# Neural-network predictions for materials that may not exist (not first-principles results)

compound, space group, system, theory, remark, result
HfSe2S(10-1) surface, P21/m, from the bulk band edges, ML-HSE06, -, valence band maximum below the vacuum level 5.69 eV
Sr2O(SO4), P43212, "point defect Sr_i, at the chemical potential limit most favorable to the defect", ML-r²SCAN with HSE06 band edges, further charges may be stable, formation energy (EF = Eg/2) 3.82 eV
CsRbAgSeCl, Cmc21, -, ML-HSE06, -, estimated bandgap 1.51 eV
ScHfW3C5(01-12) surface, P3m1, -, ML-PBEsol, -, workfunction 4.11 eV
Y(NH3)2Cl3, P-1, -, ML-r²SCAN+rVV10, -, estimated bandgap 5.29 eV
BaAu2Zn2(103) surface, P4/nmm, -, an ML model of the study of adsorption in HSE06+D4 (starting from r²SCAN's structures), -, ΔE_ads of H (HSE06-D4) -0.14 eV
Ag (001) on FeB-type ZrSi (210), -, -, ML-r²SCAN+rVV10, this method failed a lab check, interfacial work of separation 2.10 J/m^2
Na2ZnGeS4, Fddd, (001) surface, ML-r2SCAN, -, surface energy γ 0.22 J/m^2
Fr2Cu2Au5F5, Immm, -, ML-r2SCAN, -, estimated bandgap 0.00 eV
scandium niobate, C2/c, -, ML-r2SCAN, -, static dielectric constant κ 29.5
BaPdZn2, R-3m, -, ML-PBEsol + spin-orbit coupling, -, resistivity ρ at 300 K 25.3 micro-ohm cm
LuSi/diamond (100) metal-semiconductor junction, -, -, ML-r²SCAN with HSE06 band edges, this method failed a lab check, Schottky barrier to the conduction band 4.32 eV
Sr5Si3(001) surface, P4/ncc, -, ML-RPBE, -, DFT-RPBE adsorption energy E_ads of C 2.77 eV
Rh (111) on Al2O3 (100) (β-gallia type), -, -, ML-r²SCAN+rVV10, this method failed a lab check, interfacial work of separation 0.78 J/m^2
monolayer phosphorene on Ir(111), -, -, ML-r²SCAN+rVV10, -, unrelaxed W_sep 3.42 J/m^2
Zn20O19, Pm, -, ML-r2SCAN, -, electronic contribution to the dielectric constant from r2SCAN 4.87
Sb (01-15) [R-3m] on a Li3As (0001) [P63/mmc] substrate, -, -, ML-r²SCAN+rVV10 with HSE06 band edges, this method failed a lab check, Schottky barrier to the conduction band 0.72 eV
La4Zn2Ga3Cu2Pt4, Pm, -, ML-r2SCAN, -, G 24.9 GPa
triclinic magnesium pyrovanadate, -, point defect F_O, ML-r²SCAN with HSE06 band edges, further charges may be stable, (0/-) defect level above the top of the valence band 4.23 eV
Ba2ZrSe2S2, Pbam, "neutral point defect V_S, S-rich regime", ML-r2SCAN, -, formation energy 3.78 eV
"TaP (103) [I41md] on a SrZrO3 (010) [Pnma] substrate, fit 2", -, -, ML-r²SCAN+rVV10 with HSE06 band edges, this method failed a lab check, Schottky barrier to the conduction band 1.96 eV
MgBe3Te4, I-42m, point defect Te_Be, ML-r²SCAN+rVV10 with HSE06 band edges, further charges may be stable, (+/0) defect level above the top of the valence band 0.65 eV
"PtGe (011) [Pnma] on an AlP (110) [F-43m] substrate, fit 2", -, -, ML-r²SCAN+rVV10 with HSE06 band edges, this method failed a lab check, Schottky barrier to the conduction band 0.89 eV
SrCuAsSe3, P21/m, (10-1) surface, ML-r2SCAN, -, surface energy γ 0.29 J/m^2
Sr3C3H2, Cmcm, -, ML-TASK, -, estimated bandgap 1.79 eV
Sc8PTe4S3, R-3m, -, "ML-r²SCAN, quasi-harmonic to first order", -, αV/3 at 300 K (r2SCAN) 12.8 ×10⁻⁶ K⁻¹
Ru3Al2Si3, P-1, Ti on Al's site, ML-r²SCAN with HSE06 band edges, further charges may be stable, (0/-) defect level above the top of the valence band 0.39 eV
Rh2Si2Se, P2/m, -, ML-r2SCAN, -, resistivity ρ at 300 K 31.6 micro-ohm cm
CdScO(AsO4), C2/c, -, ML-r2SCAN, -, average electron effective mass 0.41 mₑ
P63/mmc Re(10-10) on P212121 BaSiO3(001), -, -, ML-r²SCAN+rVV10 with HSE06 band edges, this method failed a lab check, Schottky barrier to the conduction band 1.64 eV
ZrIr4Zn2Ge(001) surface, Cmcm, -, ML-r2SCAN, -, workfunction 4.73 eV
Li6Pu2O9, Pmmn, "neutral point defect V_O, O-rich regime", ML-r2SCAN, -, formation energy 2.34 eV